Compound  Method  Remark  Young's modulus [GPa]
amorphous As44Se32S24  ML-r2SCAN+rVV10  a learned potential made the glass  15
amorphous (HfO2)0.437(Y2O3)0.172(B2O3)0.152(SiO2)0.238  ML-r2SCAN+rVV10  a learned potential made the glass  102